Hf₂Si (211)/LaYO₃ (100)
functional: ML-r2SCAN+rVV10 with HSE06 band edges
remark: this method failed a lab check
electron barrier: 2.16 eV